Properties predicted by machine learning (not first-principles results)

1. Ta₃SeCl₇ homobilayer: ML-r²SCAN+rVV10 (remark: this method failed a lab check) work of separation W_sep 0.25 J m⁻²
2. triclinic GaInAg₂Te₂Se₂ (P1), absolute temperature 300 K: ML-DFT (r2SCAN) kL (no isotope scattering) 0.8 W/(m K)
3. Mg2NiCuGe2 (Ibam): ML-DFT (r2SCAN) plasma frequency ωp 5.1 eV
4. amorphous (SiO₂)₀.₈₃₇(La₂O₃)₀.₀₈₇(Al₂O₃)₀.₀₇₆: ML-DFT (r2SCAN) (remark: a learned potential made the glass) formation energy -3.1 eV atom⁻¹
5. AlGaAs₂ channel with an a-Si₀.₈Mg₀.₂O₁.₈ dielectric: ML-r²SCAN with hybrid band edges (remark: a learned potential made the glass; this method failed a lab check) conduction band offset (barrier for electrons) 2.5 eV
6. Zn3Y on amorphous HfO2: ML-DFT (r2SCAN) (remark: a learned potential made the glass; this method failed a lab check) Φm,eff 3.4 eV
7. 4H-SiC channel with an a-Sc₀.₈Hf₀.₂O₁.₅ dielectric: ML-r²SCAN with hybrid band edges (remark: a learned potential made the glass; this method failed a lab check) conduction band offset (barrier for electrons) 0.6 eV
8. LaZn (100) (Pm3̄m) grown on SrTe (100) (Fm3̄m): ML-r²SCAN+rVV10 (remark: this method failed a lab check) W_sep 0.9 J m⁻²